* BaAl2O2 [I4/mmm], (102) surface: ML-r2SCAN+rVV10 surface energy 0.8 J/m2
* Ti(0001) on an Al-terminated 211 MAX-structured V$_{2}$AlC(0001) substrate: ML-r2SCAN+rVV10 (remark: this method failed a lab check) work of interfacial separation per unit area 4.1 J/m2